Machine-learning estimates, not calculations

Task: estimate the estimated r2SCAN+rVV10 result for a tetragonal TaTe4 (100)/cubic RhSi (100) junction.
Answer: work of separation 0.98 J/m²